Estimated by a model fitted to DFT

ML-estimated r²SCAN+rVV10 predicts that P63/mmc Tm(0001) on R-3c Ga2O3(0001) (remark: this method failed a lab check: work of separation) has a work of separation of 3.16 J m-2.
ML-estimated r²SCAN+rVV10 gives Ta(100) grown on Sr₃BiN(100) (remark: this method failed a lab check: work of separation) a work of separation of 1.53 J m-2.
ML-estimated r²SCAN+rVV10 gives R-3m PdCoO2(01-15) on Pm-3m NbRh3(100) a work of separation of 3.86 J m-2.
ML-estimated r²SCAN+rVV10 gives NbPd₃(112) grown on LaRu₂(111) a work of separation of 3.08 J m-2.
ML-estimated r²SCAN+rVV10 predicts that P4/nmm LaCuOSe(100) on Fm-3m LiI(110) has a work of separation of 0.61 J m-2.
ML-estimated r²SCAN+rVV10 gives Gd₂BiO₂(103) grown on Pd₃S(111) a work of separation of 2.12 J m-2.
ML-estimated r²SCAN+rVV10 gives TiRe(110) grown on SnS(100) (remark: this method failed a lab check: work of separation) a work of separation of 2.87 J m-2.
ML-estimated r²SCAN+rVV10 predicts that FePt(101) grown on KAgO(110) (remark: this method failed a lab check: work of separation) has a work of separation of 0.63 J m-2.